Estimates from a network trained on simulations for known or invented materials:

ML-DFT-r2SCAN gives Lu4SiGeO10 in P-3c1, no. 165 a low-frequency dielectric constant of 14.8.
ML-r2SCAN+rVV10 predicts that Tl2Cd7Te10 in C2, no. 5 has a low-frequency dielectric constant of 13.4.